Crystal	Symmetry	Case	Theory	Remark	Result
SrLaCoO4	I4mm	-	ML-r²SCAN+U	-	formation energy -2.74 eV/atom
CaFe3	R-3m	-	ML-r²SCAN+rVV10	-	bulk modulus 79 GPa
ordered TiSn₀.₁₂₅Si₀.₈₇₅	P1̄	migration of the silicon vacancy, path: the easiest	ML-r²SCAN on a learned potential's paths	-	migration barrier 0.94 eV
(011̄)-oriented Ba₂La₂MgTi₃O₁₂ surface	P1	-	ML-r²SCAN	-	ionization potential 5.73 eV
BaAl(BO3)F2	P-62c	V on Al's site	ML-DD-RSH-CAM	further charges may be stable	transition level above valence band (0/-1) 7.02 eV
c-BN (001)/Ba interface	-	-	ML-r²SCAN	-	interface energy 3.26 J/m²
(100)-oriented CrZr₃₁N₃₂ surface	Pm3̄m	-	ML-r²SCAN+rVV10	-	surface energy 1.73 J/m2
Ca2B2O5	P21/c	-	ML-r²SCAN	-	shear modulus 39.2 GPa
Ag₂HgSnS₄	I4̄2m	zirconium incorporated on the mercury sublattice	ML-r²SCAN with HSE06 band edges	further charges may be stable	transition level above valence band (0/-1) 1.27 eV
(111)-oriented orthorhombic perovskite lanthanum chromite surface	-	-	ML-r²SCAN	-	ionization potential 4.60 eV
non-crystalline SiO₂-P₂O₅-Ta₂O₅ (molar ratio 87:9:4)	-	-	ML-r²SCAN with HSE06's shift	a learned potential made the glass; this method failed a lab check	estimated Tauc gap 5.94 eV
film of ilmenite-type CaSnO₃ (101̄4) on TiS₃ (001)	-	-	ML-r²SCAN+rVV10 with HSE06 band edges	-	valence offset (film less substrate) -1.73 eV
Zn2Mg8PoSe9	P1	-	ML-r²SCAN+rVV10	-	shear modulus 18.4 GPa
CuAt	F4̄3m	-	ML-r²SCAN	without LO-TO splitting	highest zone-center phonon 122 cm-1
Ag₂HgSiS₄	Pmn2₁	lithium incorporated on the mercury sublattice	ML-r²SCAN with HSE06 band edges	further charges may be stable	transition level above valence band (0/-1) 0.08 eV
(103)-oriented tribarium silicate surface	P4/ncc	from the bulk band edges	ML-HSE06	-	ionization potential 3.38 eV
Y₄Cu₄AsIr₃	P2/m	-	ML-PBEsol	-	bulk modulus 123 GPa
PtSi (011) with an In (101) overlayer	-	-	ML-r²SCAN+rVV10	this method failed a lab check	work of separation 1.62 J/m²
Cd₂SeTe (001)/Ta₃B₄ interface	-	-	ML-r²SCAN with HSE06 band edges	this method failed a lab check	electron barrier 0.04 eV
film of AlSb (110) on ilmenite-type CaSnO₃ (101̄4), lattice match 2	-	-	ML-r²SCAN+rVV10 with HSE06 band edges	-	valence offset (film less substrate) 3.58 eV
NiGaAlO₄	P4₁22	nickel on the gallium site, in the growth that favours it most	ML-r²SCAN with HSE06 band edges	further charges may be stable	formation energy with Fermi level in mid gap 0.22 eV
(0001)-oriented Cr₂SiO₈ surface	P3̄	-	ML-r²SCAN	-	ionization potential 9.01 eV
NaBa3SbO6	R-3c	(11-20) surface	ML-r²SCAN	-	ionization potential 3.52 eV
non-crystalline As₅₆Se₄₄	-	-	ML-r²SCAN+D3	a learned potential made the glass	estimated gap without tail states 1.57 eV
NdNiBN	P4/nmm	-	ML-HSE06	4f levels left out	estimated band gap 0.00 eV
Y₂SeF₄	R3̄m	-	ML-r²SCAN	-	electron effective mass 1.32 m_e
Tb₂Ir₂Hg	Immm	-	ML-r²SCAN	-	bulk modulus 125 GPa
CaB2O4	Pccn	(110) surface, from the bulk band edges	ML-HSE06	-	ionization potential 7.51 eV
bilayer LaTeBr	-	-	ML-r²SCAN+rVV10	this method failed a lab check	work of separation 0.248 J/m²
non-crystalline TiO₂-HfO₂-Bi₂O₃ (molar ratio 67:24.9:8.1)	-	-	ML-r²SCAN+rVV10	a learned potential made the glass	formation energy -3.17 eV/atom
CrTi on an a-Al₂O₃ substrate, interfacial oxygen 7 nm⁻²	-	-	ML-r²SCAN	a learned potential made the glass; this method failed a lab check	effective work function 3.92 eV
Mo2SSe3	P3m1	-	ML-r²SCAN and r²SCAN+rVV10	-	electronic permittivity 12.7